Machine-learning estimates, not calculations

B migration by the interstitial mechanism in Si (Fd-3m) (diamond-cubic, charge 0) was studied in ML-predicted r2SCAN, where its migration enthalpy equals 0.76 eV.